Estimates for ideal, clean interfaces

P63/mmc AuSn(10-11) on P6/mmm TaB2(10-12) / estimated r2SCAN+rVV10 / work of separation W<sub>sep</sub>: 2.7 J/m²
SrIn<sub>2</sub>O<sub>4</sub>(001) covered by KBr(100) / estimated r2SCAN+rVV10 / work of separation W<sub>sep</sub>: 0.6 J/m²
KAlF<sub>4</sub>(001) covered by YAg(110) / estimated r2SCAN+rVV10 (remark: this method failed a lab check: work of separation) / work of separation W<sub>sep</sub>: 0.3 J/m²
LaYO<sub>3</sub>(001) covered by PdCu<sub>3</sub>(110) / estimated r2SCAN+rVV10 (remark: this method failed a lab check: work of separation) / work of separation W<sub>sep</sub>: 1.4 J/m²
Na(110) on B-ended MgB2(10−14) (aluminium diboride structure) / estimated r2SCAN+rVV10 (remark: this method has passed no lab check, and failed one on pairs that react) / work of separation W<sub>sep</sub>: 1.1 J/m²
GaAs(111)B covered by RaF<sub>2</sub>(111) / estimated r2SCAN+rVV10 / work of separation W<sub>sep</sub>: 1 J/m²
TiRe(110) covered by MoSi<sub>2</sub>(101) / estimated r2SCAN+rVV10 / work of separation W<sub>sep</sub>: 5 J/m²
AgGaTe<sub>2</sub>(110) covered by Hf(10-11) / estimated r2SCAN+rVV10 (remark: this method failed a lab check: work of separation) / work of separation W<sub>sep</sub>: 2.3 J/m²
NbFeSb(110) covered by V<sub>3</sub>B<sub>2</sub>(201) / estimated r2SCAN+rVV10 (remark: this method failed a lab check: work of separation) / work of separation W<sub>sep</sub>: 4.2 J/m²
SnSb<sub>2</sub>Te<sub>4</sub>(0001) covered by δ-NbN(100) / estimated r2SCAN+rVV10 (remark: this method failed a lab check: work of separation) / work of separation W<sub>sep</sub>: 0.8 J/m²
Zr(0001) on YB2(10−11) (aluminium diboride structure) / estimated r2SCAN+rVV10 (remark: this method has passed no lab check, and failed one on pairs that react) / work of separation W<sub>sep</sub>: 3.2 J/m²
LiC(101) covered by K<sub>2</sub>S<sub>3</sub>(110) / estimated r2SCAN+rVV10 / work of separation W<sub>sep</sub>: 0.3 J/m²
Ni(111) on TiSi(210) (FeB structure) / estimated r2SCAN+rVV10 (remark: this method has passed no lab check, and failed one on pairs that react) / work of separation W<sub>sep</sub>: 4 J/m²
Fm-3m Ni(110) on P4/mmm SrNb4O6(001) / estimated r2SCAN+rVV10 / work of separation W<sub>sep</sub>: 1.8 J/m²
KI(100) covered by TaNi<sub>2</sub>(112) / estimated r2SCAN+rVV10 (remark: this method failed a lab check: work of separation) / work of separation W<sub>sep</sub>: 0.5 J/m²
P-3m1 Ta2C(10-10) on P63/mmc Os(0001) / estimated r2SCAN+rVV10 / work of separation W<sub>sep</sub>: 6.3 J/m²